Estimates for ideal, clean interfaces

Pb3O4(110)/Bi2Se3(0001) interface by ML-r²SCAN+rVV10 => work of separation 0.3 J/m^2
P-3m1 La2O2Se(0001) on P63/mmc LaSeF(0001) by ML-r²SCAN+rVV10 => work of separation 1.1 J/m^2
TiO2-ended BaTiO3(001) covered by Sc(0001) by ML-r²SCAN+rVV10 (remark: this method failed a lab check: a work of adhesion's change between two substrates) => work of separation 3.2 J/m^2
Ta4AlC3(0001)/LaCuO3(10-14) interface by ML-r²SCAN+rVV10 => work of separation 5.3 J/m^2